# Neural-network predictions for possibly hypothetical materials (not calculations)

compound; space group; functional; result
LuY3Se4Br3ClO12; C2/c; ML-r²SCAN; ε_inf 3.58
Nd(OH)3; P63/m; ML-HSE06; ε_inf 3.02
monoclinic lanthanum orthophosphate; -; ML-r²SCAN; r2SCAN-calculated ε_inf 3.33
SnO2C2N2; P-1; ML-r²SCAN and r²SCAN+rVV10; ε_inf 3.92
Al2FeScO6; C2/c; ML-r²SCAN; ε_inf 4.04
KNaSn2S3; P63mc; ML-r²SCANh; ε_inf 5.61
digallium pentatelluride; P2_1/c; ML-r²SCAN and r²SCAN+rVV10; ε_inf 12.5
Ca2P2S6; P2_1/c; ML-HSE06; ε_inf 4.70